{"formula": "hexagonal La3MnGaSe7", "sg": "P6_3", "case": "absolute temperature 300 K", "xc": "ML-r2SCAN+rVV10", "cutoff frequency for 90% of the phonon heat transport [cm-1]": 74}
{"formula": "rhombohedral BaInTeI", "sg": "R3m", "case": "absolute temperature 300 K", "xc": "ML-r2SCAN+rVV10", "cutoff frequency for 90% of the phonon heat transport [cm-1]": 64}
{"formula": "tetragonal PrBi2O4I", "sg": "P4/mmm", "case": "absolute temperature 300 K", "xc": "ML-r²SCAN", "cutoff frequency for 90% of the phonon heat transport [cm-1]": 258}
{"formula": "cubic MgSc2O4", "sg": "Fd-3m", "case": "absolute temperature 300 K", "xc": "ML-r2SCAN+U", "cutoff frequency for 90% of the phonon heat transport [cm-1]": 226}
{"formula": "monoclinic Lu3BiO3", "sg": "C2/m", "case": "absolute temperature 300 K", "xc": "ML-r²SCAN", "cutoff frequency for 90% of the phonon heat transport [cm-1]": 192}
{"formula": "hexagonal Pt3MoO8", "sg": "P6_3mc", "case": "absolute temperature 300 K", "xc": "ML-r²SCAN", "cutoff frequency for 90% of the phonon heat transport [cm-1]": 129}
{"formula": "Na4Ga3Si3O12Br sodalite", "case": "absolute temperature 300 K", "xc": "ML-r²SCAN", "cutoff frequency for 90% of the phonon heat transport [cm-1]": 96}
{"formula": "orthorhombic SrLaO2Cl", "sg": "Cmcm", "case": "absolute temperature 300 K", "xc": "ML-r²SCAN", "cutoff frequency for 90% of the phonon heat transport [cm-1]": 309}
{"formula": "trigonal Ba18Ca12Sn5Ge10", "sg": "P3", "case": "absolute temperature 300 K", "xc": "ML-r²SCAN", "cutoff frequency for 90% of the phonon heat transport [cm-1]": 72}
{"formula": "tetragonal SrSiAs2", "sg": "I-42d", "case": "absolute temperature 300 K", "xc": "ML-r2SCAN+rVV10", "cutoff frequency for 90% of the phonon heat transport [cm-1]": 160}
{"formula": "tetragonal FeGaO4", "sg": "I4_1md", "case": "absolute temperature 300 K", "xc": "ML-r2SCAN+U", "cutoff frequency for 90% of the phonon heat transport [cm-1]": 233}
{"formula": "BaSr3Sc2Cr6S16", "sg": "P-1", "case": "at 300 K", "xc": "ML-r²SCAN", "cutoff frequency for 90% of the phonon heat transport [cm-1]": 184}
{"formula": "monoclinic UMoO4F4", "sg": "C2/c", "case": "absolute temperature 300 K", "xc": "ML-r²SCAN", "cutoff frequency for 90% of the phonon heat transport [cm-1]": 413}
{"formula": "trigonal InTmTeO6", "sg": "P-31c", "case": "absolute temperature 300 K", "xc": "ML-r²SCAN", "cutoff frequency for 90% of the phonon heat transport [cm-1]": 143}
{"formula": "monoclinic RbCsTiO3", "sg": "C2/c", "case": "absolute temperature 300 K", "xc": "ML-r²SCAN", "cutoff frequency for 90% of the phonon heat transport [cm-1]": 534}
{"formula": "Sb2O5", "sg": "C2/m", "case": "at 300 K", "xc": "ML-r²SCAN", "cutoff frequency for 90% of the phonon heat transport [cm-1]": 205}
{"formula": "trigonal Ba3Nb2TeO9", "sg": "P-3m1", "case": "absolute temperature 300 K", "xc": "ML-r2SCAN+U", "cutoff frequency for 90% of the phonon heat transport [cm-1]": 261}
{"formula": "monoclinic ScAs2", "sg": "P2_1/c", "case": "absolute temperature 300 K", "xc": "ML-r2SCAN+rVV10", "cutoff frequency for 90% of the phonon heat transport [cm-1]": 147}
{"formula": "Cd3NpO6", "sg": "R-3", "case": "at 300 K", "xc": "ML-r²SCAN", "cutoff frequency for 90% of the phonon heat transport [cm-1]": 142}
{"formula": "rock-salt LuN", "case": "absolute temperature 300 K", "xc": "ML-r²SCAN", "cutoff frequency for 90% of the phonon heat transport [cm-1]": 236}
{"formula": "rhombohedral FrTe3O6F", "sg": "R-3", "case": "absolute temperature 300 K", "xc": "ML-r²SCAN", "cutoff frequency for 90% of the phonon heat transport [cm-1]": 217}
{"formula": "K2Ba4Ni5TeO18", "sg": "P-3m1", "case": "at 300 K", "xc": "ML-r2SCAN+U", "cutoff frequency for 90% of the phonon heat transport [cm-1]": 284}
{"formula": "orthorhombic Ca3SiH2", "sg": "Cmcm", "case": "absolute temperature 300 K", "xc": "ML-r²SCAN", "cutoff frequency for 90% of the phonon heat transport [cm-1]": 198}
{"formula": "trigonal Ta2V4O15", "sg": "P3_1", "case": "absolute temperature 300 K", "xc": "ML-r²SCAN", "cutoff frequency for 90% of the phonon heat transport [cm-1]": 325}
{"formula": "orthorhombic Hf2ZrTiO8", "sg": "Pnc2", "case": "absolute temperature 300 K", "xc": "ML-r²SCAN", "cutoff frequency for 90% of the phonon heat transport [cm-1]": 281}
{"formula": "tetragonal NaPbRhF6", "sg": "P4_2nm", "case": "absolute temperature 300 K", "xc": "ML-r²SCAN", "cutoff frequency for 90% of the phonon heat transport [cm-1]": 146}
{"formula": "monoclinic Li6Si8Pd3O25", "sg": "P2_1/c", "case": "absolute temperature 300 K", "xc": "ML-r²SCAN", "cutoff frequency for 90% of the phonon heat transport [cm-1]": 203}
{"formula": "NiAs2O4", "sg": "P42/m", "case": "at 300 K", "xc": "ML-r2SCAN+U", "cutoff frequency for 90% of the phonon heat transport [cm-1]": 182}
{"formula": "rhombohedral Sr7Nb(BO3)6", "sg": "R-3", "case": "absolute temperature 300 K", "xc": "ML-r²SCAN", "cutoff frequency for 90% of the phonon heat transport [cm-1]": 167}
{"formula": "orthorhombic Ga2TaSbO8", "sg": "Cmmm", "case": "absolute temperature 300 K", "xc": "ML-r²SCAN", "cutoff frequency for 90% of the phonon heat transport [cm-1]": 245}
{"formula": "La2CaPtO6", "sg": "R-3", "case": "at 300 K", "xc": "ML-r²SCAN", "cutoff frequency for 90% of the phonon heat transport [cm-1]": 315}
{"formula": "monoclinic CuMgP2O7", "sg": "P2_1/c", "case": "absolute temperature 300 K", "xc": "ML-r²SCAN", "cutoff frequency for 90% of the phonon heat transport [cm-1]": 173}